ML estimates for known or invented materials

tetragonal ScTa (I4$_{1}$md, #109) by ML-DFT-r2SCAN => vibrational contribution to the free energy at 1000 K -416 meV per atom
BaCa2P2 (P-3m1) by ML-r²SCAN+rVV10 shifted to the HSE06 gap => predicted absorption onset relative to the band gap 0.234 eV
orthorhombic HfPV (Pnma, #62) by ML-DFT-r2SCAN => paramagnetic Curie temperature θ$_{p}$ 48 K
monoclinic Cs$_{4}$S$_{9}$Sn$_{3}$Tl$_{2}$ (P2$_{1}$/c, #14) by ML-r²SCAN+rVV10 => maximum phonon gap 61 cm⁻¹
trigonal AgK$_{3}$Mo$_{2}$O$_{8}$ (P-3m1, #164) by ML-DFT-r2SCAN => predicted volume deformation potential of the minimum direct band gap 1.90 eV
orthorhombic CdGeS$_{2}$ (Pnma, #62) by an ML model of an independent-particle absorption spectrum (r²SCAN+rVV10, shifted to HSE06's gap) => refractive index at 589 nm 3.09
MoSn2 (P-6m2) by ML-r²SCAN+rVV10 => vibrational contribution to the free energy at 200 K -0.8 meV per atom
TlYI4 (C2/m) by ML-r²SCAN+rVV10 => ΔE to next CB 0.87 eV